Surrogate-model predictions

* Ge, interstitial Te atom [+1], diamond-cubic: surrogate r2SCAN migration enthalpy 1.26 eV
* wurtzite GaN, Ti_i with charge +4: surrogate r2SCAN diffusion barrier 1.72 eV
* HfO2, interstitially diffusing Re with charge +2, monoclinic: ML-predicted HSE06 migration barrier 3.43 eV
* ZrO2, Sb atom at an interstitial site in the +1 charge state, tetragonal: ML-estimated HSE06 long-range migration barrier 1.27 eV
* LaAlO3 (space group R-3c), interstitial S [0], rhombohedral: ML-r2SCAN energy barrier for diffusion (excluding formation) 1.24 eV
* ZnSe (space group F-43m), 0 state of C interstitial, zinc-blende: surrogate HSE06 migration barrier 1.06 eV
* WSe2, In in interstitial configuration carrying total charge +3, bulk 2H: estimated HSE06 diffusion barrier 1.38 eV
* zinc-blende BAs, mobile interstitial Hf in the 0 charge state: ML-predicted r2SCAN energy barrier for diffusion (excluding formation) 2.63 eV
* HfSiO4 (space group I41/amd), interstitial Bi atoms [0], zircon-type: surrogate r2SCAN migration energy 0.36 eV
* Hf0.5Zr0.5O2 in hafnia's polar orthorhombic form, with Hf and Zr in alternate (001) planes, Bi_i with charge +1: ML-predicted HSE06 migration enthalpy 1.38 eV
* Cu (space group Fm-3m), B migration by the vacancy mechanism, fcc, on Cu's site, paired with a vacancy of Cu: ML-r2SCAN activation energy for migration 0.84 eV
* 3C-SiC, Fe_Si-V_Si pair, q = +2: surrogate r2SCAN diffusion barrier 6.09 eV
* zinc-blende GaAs, interstitial vanadium diffusion, neutral: ML-predicted HSE06 migration barrier 1.16 eV
* Si2N2O, Pt atom at an interstitial site with charge +2, orthorhombic: surrogate r2SCAN migration energy 0.86 eV
* CdTe (space group F-43m), migration of interstitial Cu, zinc-blende, charge 0: ML-r2SCAN activation energy for migration 0.37 eV
* ZnTe, Nb interstitial, q = +1, zinc-blende: ML-estimated r2SCAN migration barrier 1.21 eV
* bixbyite Y2O3, Pd interstitial carrying total charge +3: ML-estimated r2SCAN rate-limiting migration barrier 1.65 eV
* BN (space group F-43m), migration of interstitial Pt, zinc-blende, charge +1: surrogate r2SCAN migration barrier 1.69 eV
* fluorite-type CoSi2, Na_Si-V_Si pair: ML-estimated r2SCAN migration barrier 2.12 eV
* SnO2 (space group P42/mnm), -3 state of Sb_Sn–V_Sn pair, rutile: ML-predicted r2SCAN diffusion barrier 3.07 eV
* AlAs (space group F-43m), Ge migration by the interstitial mechanism, zinc-blende, charge -2: estimated r2SCAN hopping barrier for long-range diffusion 1.16 eV
* GaP (space group F-43m), Si migration by the interstitial mechanism, zinc-blende, charge +2: ML-estimated r2SCAN migration barrier 1.34 eV
* La2O3, Ta in interstitial configuration [+4], hexagonal: ML-predicted r2SCAN hopping barrier for long-range diffusion 1.95 eV
* Si3N4 (space group P63/m), migration of interstitial Ga, β-phase, charge +3: ML-r2SCAN migration energy 0.09 eV